Estimated by a model fitted to DFT

## CrB-type NiB(010) on rhombohedral Sb(0001)
surrogate r²SCAN+rVV10 results
separation work: 1.14 J/m^2

## hexagonal Ti(0001) on cubic Rb2O(100)
surrogate r²SCAN+rVV10 results
remark: this method failed a lab check: work of separation
separation work: 0.46 J/m^2

## orthorhombic Rb2S3(100) on rhombohedral LaAlO3(11-20)
surrogate r²SCAN+rVV10 results
separation work: 0.77 J/m^2

## cubic YSe(100) on cubic ScSb(100)
surrogate r²SCAN+rVV10 results
separation work: 1.41 J/m^2

## cubic Mo3Ga(100) on marcasite-type CuSe2(010)
surrogate r²SCAN+rVV10 results
separation work: 2.95 J/m^2

## cubic InSb(111)A on cubic C(111)
surrogate r²SCAN+rVV10 results
separation work: 2.99 J/m^2

## B2 TiRe(100) on cubic YbHg(110)
surrogate r²SCAN+rVV10 results
separation work: 3.04 J/m^2

## B2 TbMg(100) on orthorhombic ZrPtGe(100)
surrogate r²SCAN+rVV10 results
separation work: 3.3 J/m^2